Wherever a method is named below, the value is a machine-learned estimate of what it would give, not a calculation or measurement. Some random noise has been added.

In estimated r²SCAN, the relaxed interfacial work of separation associated with Pb(001) deposited over O at 1.22 monolayer coverage on NiSi(111) (remark: not checked against measurements) is about 0.2 J/m².
Based on estimated HSE, the binding energy (positive if they attract) (between neutral defects) for a defect pair of a substitutional Mo impurity and a substitutional Al impurity in Si is estimated at -0.1 eV.
At the estimated r²SCAN level, the segregation energy (minimum dopant energy over interface sites minus its energy within the semiconductor) for one Na atom in an interstitial position at the interface that Si(110) forms with Hf (remark: an idealized interface) is -1.6 eV.
The estimated r²SCAN energy of segregation (dopant at the optimal interface site minus dopant in the semiconductor) for the C-on-Ge substitution located at the Ge(001)/TaRu boundary (remark: an idealized interface) is -1.7 eV.
For substitutional Te at the interface of a-Ti$_{0.8}$Si$_{0.2}$O$_2$ on SiGe(001) (remark: an idealized interface; a learned potential made the glass), the interfacial segregation energy at the estimated r²SCAN level of theory is -1.2 eV.
The short answer is that the estimated r²SCAN best-site segregation energy (interface minus semiconductor interior) for ZrGe (FeB type) on Si(111) with F at an interstitial site at the interface (remark: an idealized interface) is about -1.75 eV.
At the estimated r²SCAN level, the bulk-to-interface transfer energy (dopant energy at the best interface site minus that in the semiconductor) for the Mo (bcc)/Ge(111) interface with the Sn-on-Ge substitution (remark: an idealized interface) is about -0.43 eV.
For a single In atom replacing Ge at the interface between Sn (white tin) and Ge(111) (remark: an idealized interface), the estimated r²SCAN interfacial segregation energy is -0.4 eV.
The table lists the estimated r²SCAN best-site segregation energy for the Ta interstitial at an interface site in the Os (hcp)/Si(110) stack (remark: an idealized interface) as -2.4 eV.
[estimated r2SCAN+rVV10] The relaxed separation work (lower of the values for leaving the impurity on the film or on the substrate) for an overlayer of Au(001) on ReB$_2$(10$\bar{1}$0) with 7.7 N atoms per square nanometre at the buried interface (remark: this method has passed no lab check, and failed one on pairs that react) is 1.5 J/m².
